# Surrogate-model predictions for possibly hypothetical materials

Sr2SiSe4 (space group No. 62) by ML-r²SCAN+rVV10 and r²SCAN → hole Fröhlich coupling constant 2.82
LiCaP (space group No. 194) by ML-r²SCAN+rVV10 and r²SCAN → hole Fröhlich coupling constant 1.02
Ca2SiS4 (space group No. 62) by ML-r²SCAN+rVV10 and r²SCAN → hole Fröhlich coupling constant 2.70
K2GaAlTe4 (space group No. 121) by ML-r²SCAN+rVV10 and r²SCAN → hole Fröhlich coupling constant 1.23
Ga5P3O2S (space group Pmm2) by ML-r2SCAN → hole Fröhlich coupling constant 1.04
Hf8Mg7ZnTe8O48 (space group No. 163) by ML-r2SCAN → hole Fröhlich coupling constant 6.9
ZrPO4 (space group No. 8) by ML-r2SCAN → hole Fröhlich coupling constant 4.8
SrScO(BO3) (space group No. 62) by ML-r2SCAN → hole Fröhlich coupling constant 5.5
Nb4ZnCu3F24 (space group No. 1) by ML-r2SCAN → hole Fröhlich coupling constant 8.9
RaSnO2 (space group No. 14) by ML-r2SCAN → hole Fröhlich coupling constant 2.78
KAg7Rh8S16 (space group No. 8) by ML-r²SCAN+rVV10 and r²SCAN → hole Fröhlich coupling constant 0.300
ZnIn2SeS3 (space group No. 1) by ML-r²SCAN+rVV10 and r²SCAN → hole Fröhlich coupling constant 1.10
BiIrS (space group No. 14) by ML-r2SCAN → hole Fröhlich coupling constant 0.179
Sr2HfSe4 (space group No. 139) by ML-r²SCAN+rVV10 and r²SCAN → hole Fröhlich coupling constant 2.70
NaPrSe2 (space group Fd-3m) by ML-r²SCAN+rVV10 and r²SCAN → hole Fröhlich coupling constant 2.54
Li2AlBSe4 (space group I-4) by ML-r2SCAN → hole Fröhlich coupling constant 0.92
Mg2ZnSeS2 (space group Cmc21) by ML-r²SCAN+rVV10 and r²SCAN → hole Fröhlich coupling constant 1.79
KZn2(GdO3)Cl2 (space group No. 155) by ML-r2SCAN → hole Fröhlich coupling constant 6.3
Mg2CaTe3 (space group No. 164) by ML-r²SCAN+rVV10 and r²SCAN → hole Fröhlich coupling constant 1.32
Mg2Sc3InSe7O (space group P-4m2) by ML-r²SCAN+rVV10 and r²SCAN → hole Fröhlich coupling constant 1.45
K3LiP2O7 (space group No. 20) by ML-r2SCAN → hole Fröhlich coupling constant 16.3
Rb2Pt(H2O2)(CN)4 (space group No. 15) by ML-r2SCAN → hole Fröhlich coupling constant 4.8
Na2GaBS4 (space group No. 82) by ML-r2SCAN → hole Fröhlich coupling constant 2.04
Zn2TeS (space group No. 122) by ML-r²SCAN+rVV10 and r²SCAN → hole Fröhlich coupling constant 0.66
CaB2Te2Au2Se4 (space group No. 14) by ML-r2SCAN → hole Fröhlich coupling constant 0.89
Na8N2Te (space group No. 14) by ML-r2SCAN → hole Fröhlich coupling constant 5.6
Pb2O3(UO4) (space group No. 31) by ML-r²SCAN+rVV10 and r²SCAN → hole Fröhlich coupling constant 3.5
Ag2AlBS4 (space group No. 82) by ML-r2SCAN → hole Fröhlich coupling constant 0.92
BaAl2Sb2O7 (space group No. 155) by ML-r2SCAN → hole Fröhlich coupling constant 5.8
ErAuS2 (space group Pnma) by ML-r2SCAN → hole Fröhlich coupling constant 1.61
Y2Ti3GaAsO12 (space group No. 160) by ML-r2SCAN → hole Fröhlich coupling constant 6.2
RbTcO4 (space group No. 88) by ML-r2SCAN → hole Fröhlich coupling constant 13.7